Machine-learning estimates, not calculations

I4/mmm ZrH2(112) on P41212 SiO2(001) by ML-r2SCAN+rVV10 (remark: this method failed a lab check: work of separation) -> work of separation 2.25 J/m²